## a-Si0.567C0.433:H (10 at.% H, ρ = 2.649 g/cm³)
ML-r2SCAN+rVV10 results
remark: a learned potential made the glass
Young's modulus E: 229 GPa

## Cl4NbN5 (#87)
ML-r2SCAN, quasi-harmonic to first order results
r²SCAN orientation-averaged coefficient of linear thermal expansion at 300 K: 33.2 10⁻⁶/K

## ZnSnSi2O6 (#15)
ML-r2SCAN+U and HSE06 results
static dielectric constant ε0: 10.9

## amorphous titanium lead boron oxide (Ti0.71Pb0.22B0.07O1.745)
ML-r2SCAN+rVV10 results
remark: a learned potential made the glass
energy of formation from the elements: -2.94 eV/atom

## Tl2(OH)Br (P21/m)
ML-HSE results
electronic part of the relative permittivity (εel): 5.15

## Cu (111) coating on ZnTiO3 (0001)
ML-r2SCAN+rVV10 with HSE06 band edges results
electron Schottky barrier: 2.17 eV

## Cd(0001) on ZrC(110) (rock salt structure)
ML-r2SCAN+rVV10 results
remark: this method failed a lab check
work of separation: 2.38 J/m²

## Cd contact to GaP (001)
ML-r²SCAN results
energy per unit interface area: 0.70 J/m²